Estimates, from a fitted model

ML-estimated heat of formation [eV per atom]:
PH4Co(SO4)2 is -1.41
GaBe2H7 is 0.03
NaH2BrO3 is -0.74
K2TiI6 is -1.22
Nd2Zn3Br12 is -1.64
K3Mo4N12 is -0.23
CaZrSe3 is -1.80
TaN0.8964Ir0.0996 is -1.08